Estimated by a model fitted to DFT

[ML-estimated r2SCAN+rVV10] ReB₂(11−20)–La(001) interface (remark: this method has passed no lab check, and failed one on pairs that react): work of interfacial separation per unit area = 3.5 J/m2
[ML-estimated r2SCAN+rVV10] α-W(110)/LiZn(100) interface: interface separation energy = 2.86 J/m2
[ML-estimated r2SCAN+rVV10] W₂B(101)/PtGe₂(101) interface: interface separation energy = 3.45 J/m2
[ML-estimated r2SCAN+rVV10] LuMg(100)/NaMgF₃(001) interface (remark: this method failed a lab check: work of separation): interface separation energy = 1.01 J/m2
[ML-estimated r2SCAN+rVV10] Pt(001) on SnO2(101) (rutile structure) (remark: this method failed a lab check: a work of adhesion's change between two substrates): work of interfacial separation per unit area = 2.06 J/m2
[ML-estimated r2SCAN+rVV10] ThOTe(001)/ZnTe(100) interface: interface separation energy = 0.47 J/m2
[ML-estimated r2SCAN+rVV10] Ni₃S₂(10-11)/YPd₃(100) interface: interface separation energy = 2.59 J/m2
[ML-estimated r2SCAN+rVV10] monoclinic HfO₂(111)/LuN(100) interface: interface separation energy = 1.06 J/m2
[ML-estimated r2SCAN+rVV10] MoB₂(10-14)/Nb(111) interface: interface separation energy = 4.02 J/m2
[ML-estimated r2SCAN+rVV10] Ti₃Se₄(10-10)/SnF₃(110) interface (remark: this method failed a lab check: work of separation): interface separation energy = 1.47 J/m2
[ML-estimated r2SCAN+rVV10] Al(100)/ZrH₂(101) interface: interface separation energy = 2.12 J/m2
[ML-estimated r2SCAN+rVV10] HoTl(110)/RbSmS₂(10-14) interface (remark: this method failed a lab check: work of separation): interface separation energy = 1.1 J/m2
[ML-estimated r2SCAN+rVV10] LiAlO₂(100)–Sc(0001) interface (remark: this method failed a lab check: a work of adhesion's change between two substrates): work of interfacial separation per unit area = 1.04 J/m2
[ML-estimated r2SCAN+rVV10] ZrGe₂(021)/KrF₂(112) interface (remark: this method failed a lab check: work of separation): interface separation energy = 2.83 J/m2
[ML-estimated r2SCAN+rVV10] ThIr₅(0001)/Ir(111) interface: interface separation energy = 5.54 J/m2
[ML-estimated r2SCAN+rVV10] R3m GeTe(11-20) on F-43m SiC(110): interface separation energy = 2 J/m2
[ML-estimated r2SCAN+rVV10] I4/mmm NbGa3(112) on P4/mmm CuAu(001): interface separation energy = 3.07 J/m2
[ML-estimated r2SCAN+rVV10] P63/mmc PtSb(10-10) on Amm2 BaTiO3(100) (remark: this method failed a lab check: work of separation): interface separation energy = 0.65 J/m2
[ML-estimated r2SCAN+rVV10] Im-3m Ta(100) on Pbcn V2C(111): interface separation energy = 4.84 J/m2
[ML-estimated r2SCAN+rVV10] P63/m Nb3Se4(10-10) on R-3m CdCl2(0001) (remark: this method failed a lab check: work of separation): interface separation energy = 0.49 J/m2
[ML-estimated r2SCAN+rVV10] NaCl(110)–TiAl(101) interface (remark: this method failed a lab check: a work of adhesion's change between two substrates): work of interfacial separation per unit area = 0.58 J/m2
[ML-estimated r2SCAN+rVV10] Y₂C(10-14)/PrMg₂(110) interface: interface separation energy = 1.57 J/m2
[ML-estimated r2SCAN+rVV10] P63/mmc PtSn(10-11) on Fm-3m Ir(100): interface separation energy = 3.73 J/m2
[ML-estimated r2SCAN+rVV10] LiGa(111)/ZrSi₂(021) interface: interface separation energy = 1.19 J/m2
[ML-estimated r2SCAN+rVV10] PtSe₂(0001)/CaCN₂(01-12) interface (remark: this method failed a lab check: work of separation): interface separation energy = 0.33 J/m2
[ML-estimated r2SCAN+rVV10] V(110)/ScAlN₂(110) [wurtzite (10-10)] interface (remark: this method failed a lab check: work of separation): interface separation energy = 2.78 J/m2
[ML-estimated r2SCAN+rVV10] Fm-3m Cs2PbCl6(110) on Fd-3m Lu2Ti2O7(110): interface separation energy = 0.48 J/m2
[ML-estimated r2SCAN+rVV10] Nb₂₁S₈(110)/Pt(110) interface: interface separation energy = 6.25 J/m2
[ML-estimated r2SCAN+rVV10] TaNi₂(110)/TmMg(100) interface: interface separation energy = 3.52 J/m2
[ML-estimated r2SCAN+rVV10] PbS(100)/MgSe(100) interface: interface separation energy = 0.4 J/m2
[ML-estimated r2SCAN+rVV10] Ti₂GaC(0001)/Ge₄As₂Te₇(0001) interface (remark: this method failed a lab check: work of separation): interface separation energy = 2.59 J/m2
[ML-estimated r2SCAN+rVV10] AlTi₄N₃(0001)/SiC(111)A (F-43m) interface (remark: this method failed a lab check: work of separation): interface separation energy = 5.26 J/m2